Properties predicted by machine learning for possibly hypothetical materials (not first-principles results):

| crystal | space group | method | total infrared absorption intensity [km/mol] |
|---|---|---|---|
| HB2F8 | No. 15 | ML-r²SCAN+U and HSE06 | 6562 |
| ErLiSe2 | No. 166 | ML-r²SCAN | 1471 |
| MnCeRbTeO6 | No. 146 | ML-r²SCAN+U and HSE06 | 7248 |
| HfAl2CaO6 | No. 123 | ML-r²SCAN and HSE06 | 8965 |
| LuCa2SbO6 | No. 146 | ML-r²SCAN | 7795 |
| RhNaO2 | No. 166 | ML-r²SCAN | 1783 |
| Li2CsSb | No. 225 | ML-r²SCAN | 964 |
| InScY2S6 | No. 146 | ML-r²SCAN | 6616 |
| BaCaTa2O7 | Immm | ML-r²SCAN | 15754 |
| Au2Sc2Rb2Se5 | No. 81 | ML-r²SCAN | 2181 |
| AlMg2AgO4 | No. 121 | ML-r²SCAN+rVV10 and r²SCAN | 4238 |
| CsC2AlH6O2 | C2/c | ML-r²SCAN | 2062 |
| CrMgO4 | No. 62 | ML-r²SCAN | 3616 |
| Cs2PbTe2 | P-1 | ML-r²SCAN | 395 |
| LiTlTe | No. 62 | ML-r²SCAN | 905 |
| MnCaSiGeTe6 | No. 11 | ML-r²SCAN+rVV10 and r²SCAN | 2001 |